A fitted model's guesses for real and hypothetical materials.

formula	theory	remark	estimated Tauc gap [eV]
amorphous W51S49 oxynitride with 60% N	ML-r2SCAN with HSE06's shift	a learned potential made the glass; this method failed a lab check	2.78
amorphous Sb30Se51S19	ML-r2SCAN with HSE06's shift	a learned potential made the glass; this method failed a lab check	1.29
amorphous 56GeO2·25TeO2·19SiO2	ML-r2SCAN with HSE06's shift	a learned potential made the glass; this method failed a lab check	4.37
amorphous 92Al2O3·8Nb2O5	ML-r2SCAN with HSE06's shift	a learned potential made the glass; this method failed a lab check	4.55
amorphous 77.3HfO2·22.7In2O3	ML-r2SCAN with HSE06's shift	a learned potential made the glass; this method failed a lab check	4.06
amorphous As13Ge21Te42Se24	ML-r2SCAN with HSE06's shift	a learned potential made the glass; this method failed a lab check	0.86
amorphous Ge22Se25Te53	ML-r2SCAN with HSE06's shift	a learned potential made the glass; this method failed a lab check	0.84
a-Ge12Si22Te28S38	ML-r2SCAN with HSE06's shift	a learned potential made the glass; this method failed a lab check	1.19
amorphous 59.2SiO2·20.4Na2O·14.8Al2O3·5.6B2O3	ML-r2SCAN with HSE06's shift	a learned potential made the glass; this method failed a lab check	6.10
amorphous Si63Ca32Ti5 oxide	ML-r2SCAN with HSE06's shift	a learned potential made the glass; this method failed a lab check	4.78
amorphous Sb32Ge12S56	ML-r2SCAN with HSE06's shift	a learned potential made the glass; this method failed a lab check	1.48
amorphous Al57Nb23Si20 oxide	ML-r2SCAN with HSE06's shift	a learned potential made the glass; this method failed a lab check	4.53
amorphous Si58Th34Al8 oxide	ML-r2SCAN with HSE06's shift	a learned potential made the glass; this method failed a lab check	6.34
amorphous Fe90La5Cu5 oxide	ML-r2SCAN with HSE06's shift	a learned potential made the glass; this method failed a lab check	3.78
amorphous Hf84Ni16 oxide	ML-r2SCAN with HSE06's shift	a learned potential made the glass; this method failed a lab check	4.85
amorphous 56.2B2O3·34.3Al2O3·9.5WO3	ML-r2SCAN with HSE06's shift	a learned potential made the glass; this method failed a lab check	5.14
amorphous Si52Li27Zr21 oxide	ML-r2SCAN with HSE06's shift	a learned potential made the glass; this method failed a lab check	5.86
amorphous S18Ba20Te62	ML-r2SCAN with HSE06's shift	a learned potential made the glass; this method failed a lab check	1.03
amorphous Hf48Ta35La14Sr3 oxide	ML-r2SCAN with HSE06's shift	a learned potential made the glass; this method failed a lab check	5.01
a-Si25Se15S60	ML-r2SCAN with HSE06's shift	a learned potential made the glass; this method failed a lab check	2.86
a-Ge0.83Hf0.17O0.8N0.8	ML-r2SCAN with HSE06's shift	a learned potential made the glass; this method failed a lab check	3.35
amorphous 84.4SiO2·12.1La2O3·3.5B2O3	ML-r2SCAN with HSE06's shift	a learned potential made the glass; this method failed a lab check	6.58
amorphous 88.7In2O3·11.3TiO2	ML-r2SCAN with HSE06's shift	a learned potential made the glass; this method failed a lab check	2.20
amorphous Ge40As13S47	ML-r2SCAN with HSE06's shift	a learned potential made the glass; this method failed a lab check	1.19
a-Ge45Sb6Te28Se21	ML-r2SCAN with HSE06's shift	a learned potential made the glass; this method failed a lab check	0.50
a-Si0.75La0.22Al0.03O0.594N0.854	ML-r2SCAN with HSE06's shift	a learned potential made the glass; this method failed a lab check	4.49
amorphous Ni69La31 oxide	ML-r2SCAN with HSE06's shift	a learned potential made the glass; this method failed a lab check	3.95
amorphous Cr37Sn22Te41	ML-r2SCAN with HSE06's shift	a learned potential made the glass; this method failed a lab check	1.08
amorphous Ti57Al43 oxide	ML-r2SCAN with HSE06's shift	a learned potential made the glass; this method failed a lab check	4.15
amorphous Ta83Lu9Sr8 oxide	ML-r2SCAN with HSE06's shift	a learned potential made the glass; this method failed a lab check	4.72
amorphous 67.8SiO2·13La2O3·19.2MgO	ML-r2SCAN with HSE06's shift	a learned potential made the glass; this method failed a lab check	6.59
amorphous 61.9SiO2·36.5ZnO·1.5B2O3	ML-r2SCAN with HSE06's shift	a learned potential made the glass; this method failed a lab check	4.55